* Mn(SO2)2(PCl6)2 in Fdd2: ML-r2SCAN+U ν 0.29
* LiY(SeO4)2 in I-4, no. 82: ML-r²SCAN ν 0.30